Rough figures, taken from calculations and perturbed at random.

Going by approximate r2SCAN+rVV10 with HSE06 band edges, the conduction band offset ΔE$_{c}$ (positive if lower in RbSmO$_{2}$) for a CdO(100)/RbSmO$_{2}$(10$\bar{1}$4) stack (remark: 4f levels left out) should be about -3.81 eV.
Method: approximate r²SCAN; property: E$_{seg}$ per defect; structure: the W Σ3(112) grain boundary with P substituted at the loose site; value: -1.01 eV.
Estimated segregation free energy at grain boundaries (ΔF$_{seg}$) for W solute in Ir at 600 K (approximate r²SCAN): -0.5 eV.
Evaluating the valence band offset (barrier for holes) for amorphous Hf0.9Si0.1O2 on Ga2AsP (remark: a learned potential made the glass; this method failed its lab check) with approximate r2SCAN with hybrid band edges gives about 2.8 eV.
The approximate PBE0 functional places the E$_{bind}$ ($\mathrm{O_{N}}^{•}$ + $\mathrm{V_{B}}$′ -> ($\mathrm{O_{N}}$-$\mathrm{V_{B}}$)$^{×}$, positive = bound) for a nearest-neighbor $\mathrm{O_{N}}$–$\mathrm{V_{B}}$ pair in zinc-blende boron nitride at about 2.81 eV.
For the metastable acceptor ionization energy (-/0) of a nearest-neighbor $\mathrm{N_{O}}$–$\mathrm{N_{O}}$ pair in cubic yttrium oxide (Ia$\bar{3}$, no. 206), approximate r²SCAN yields about 2.55 eV.
With the approximate HSE06 functional, the E$_{bind}$ (neutral defects, positive = bound) for a nearest-neighbor $\mathrm{Hf_{In}}$–$\mathrm{F_{i}}$ pair in bixbyite indium oxide (Ia$\bar{3}$, no. 206) (remark: Hf_In–F_i can rearrange into a lower defect; F_i can rearrange into a lower defect) works out to about 2.18 eV.
Method: approximate HSE06; property: migration barrier height along [0 1 1]; structure: interstitial nitrogen diffusion in silicon (+1 charge state) (remark: The lowest form's or the saddle's largest moves, in the smaller cell and then in HSE06, add up to over 0.8 Å, so HSE06's value is less sure); value: 1.5 eV.
The approximate HSE06 functional places the metastable (2+/3+) triple donor level below the conduction band for a $\mathrm{C_{O}}$ center in monoclinic zirconia (P2$_{1}$/c, no. 14) at about 2.66 eV.
